{"formula": "Ni5Hg3", "sg": "P6_3", "case": "(0001) slab", "xc": "ML-DFT (r2SCAN)", "surface energy [J/m²]": 0.70}
{"formula": "La9In2Ni17Rh2", "sg": "P-42m", "xc": "ML-r2SCAN, quasi-harmonic to first order", "mean linear thermal expansion at 300 K by r2SCAN [10⁻⁶/K]": 12.0}
{"formula": "Fd-3m C(111) on P42/mnm SnO2(100), fit 2", "xc": "ML-r2SCAN+rVV10 with HSE06 band edges", "valence offset (film less substrate) [eV]": 1.63}
{"formula": "Al4BC", "sg": "P3m1", "xc": "ML-DFT (r2SCAN)", "estimated band gap [eV]": 0.00}